Surrogate-model predictions

c-In2O3, Ca in place of one In atom paired with a Ca atom occupying an In site by ML-HSE06 (remark: shallow levels aren't counted) => transition level below conduction band (-1/-2) 1.19 eV
hafnon, HfSiO4, Be occupying one Hf site paired with B at a site normally held by Hf at nearest-neighbour distance by ML-estimated HSE06 => binding energy (positive if they attract) (between neutral defects) 1.53 eV
monoclinic HfO2, one As atom in place of a host O atom as a nearest neighbour of one Cu atom in an interstitial position by estimated HSE06 (remark: shallow levels aren't counted) => energy of the +7/+6 transition above the valence band top 1.13 eV
rutile SnO2 (P42/mnm), Cl_O-Ni_Sn pair by ML-HSE06 => complex binding energy, Cl_O(+1) + Ni_Sn(-1) → Cl_O–Ni_Sn(0) 1.37 eV
quartz-type GeO2, C replacing a Ge atom next to N substituting for O by ML-HSE06 => binding energy of the pair in charge state +4 2 eV
monoclinic ZrO2, Ag_Zr-Y_Zr complex by ML-predicted HSE06 (remark: shallow levels aren't counted) => transition level above valence band (-1/-2) 1.26 eV
β-Ga2O3, extra, interstitial Cr atom paired with an extra, interstitial Li atom by ML-predicted HSE06 (remark: shallow levels aren't counted) => ε(+4/+3) referenced to the valence band edge 1.03 eV
Sc2O3 (Ia-3), Ba in interstitial configuration in the +2 charge state, bixbyite by estimated r2SCAN => energy barrier for diffusion (excluding formation) 2.02 eV
corundum (Al2O3), gallium on the oxygen site paired with a potassium interstitial by surrogate HSE06 (remark: shallow levels aren't counted) => 0/-1 charge-state transition energy above the VBM 5.81 eV
ZnS, -1 state of the Hf_Zn–V_Zn complex, zinc-blende by ML-HSE06 => long-range migration barrier 1.67 eV
α-Ge, single P atom replacing Ge as a nearest neighbour of the Mn interstitial by surrogate HSE06 => binding energy (attraction positive) for P_Ge(+1) + Mn_i(0) + e⁻ → P_Ge–Mn_i(0) 0.3 eV
Hf0.5Zr0.5O2 in hafnia's polar orthorhombic form, with Hf and Zr in alternate (001) planes, H_i interstitial beside an extra, interstitial fluorine atom by estimated HSE06 => reaction energy gain for F_i(-1) + H_i(+1) → F_i–H_i(0) 0.51 eV
β-Si3N4, Fe in place of one Si atom paired with a C atom at an interstitial site by ML-HSE06 (remark: shallow levels aren't counted) => +1/0 thermodynamic level (from VBM) 1.24 eV
zinc-blende InP, complex of P on the In sublattice and one Zr atom in place of a host In atom at nearest-neighbour separation by ML-HSE06 (remark: shallow levels aren't counted) => transition level above valence band (+3/+1) 0.62 eV
molybdenite (MoS2) (P63/mmc), As on the S site paired with a Ti_Mo substitution by surrogate HSE06 => binding energy evaluated at the conduction band's bottom -1.1 eV
low quartz (SiO2), nearest-neighbour pair of a single O interstitial and Nb occupying one Si site by ML-HSE06 (remark: shallow levels aren't counted) => -2/-3 thermodynamic level (from VBM) 7.62 eV
C (Fd-3m), nearest-neighbour configuration of N at a site normally held by C and an extra Fe atom between lattice sites by ML-estimated HSE06 => defect-pair binding energy for N_C(+1) + Fe_i(+1) → N_C–Fe_i(+2) -0.47 eV
TiO2, Cu_int, q = +3, rutile by ML-HSE06 => rate-limiting migration barrier 0.47 eV
MgO (Fm-3m), Ag on Mg's site next to Br on O's site by ML-estimated HSE06 => binding energy at E_F = the conduction band's bottom 0.68 eV
wurtzite AlN, Ga in place of one N atom next to Li on the Al site by surrogate HSE06 => pair binding energy at total charge -2 0.75 eV
zinc-blende GaP, As interstitial in charge state +3 by ML-HSE06 => kinetic barrier to long-range diffusion 1.54 eV
wurtzite ZnO, nitrogen at an oxygen site next to an iron atom at an interstitial site by ML-predicted HSE06 (remark: shallow levels aren't counted) => transition level above valence band (+1/0) 2.05 eV
hcp Ti, Be_Ti-V_Ti pair by ML-r2SCAN => migration energy 0.9 eV
La2O3 (P-3m1), interstitial Nb with charge +5, hexagonal by ML-predicted r2SCAN => activation energy for migration 1.76 eV